Read every value below as a machine-learned estimate of what the stated method would give, not as a calculation or measurement. Some random noise has been added.

For Sc on the Zn sublattice immediately neighbouring an extra C atom between lattice sites in zinc-blende ZnSe, ML-HSE06 gives the pair stabilization energy (energy saved by combining two neutral defects into a neutral complex) as 2.97 eV.
As for the Cl_C substitutional defect adjacent to the Ni interstitial in C (Fd-3m), the pair stabilization energy (energy saved by combining two neutral defects into a neutral complex) with ML-HSE06 comes out at 3.7 eV.
With the ML-HSE06 functional, the pair stabilization energy (energy saved by combining two neutral defects into a neutral complex) for F substituting for S and the Cd-on-W substitution in adjacent positions in the monolayer WS2 lattice works out to 2.8 eV.
Estimated pairing energy (isolated neutral defects minus neutral pair, positive if bound) for one S atom in an interstitial position next to one Pd atom in place of a host Ga atom in β-Ga2O3 (ML-HSE06): 1.2 eV.
